According to ML-r²SCAN, MnV₂F₆ in C2/c, #15 has a formation energy of -2.93 eV/atom. According to an ML model of a learned potential, amorphous La53Ta32Si15 oxide has a density of 6.09 g/cm³.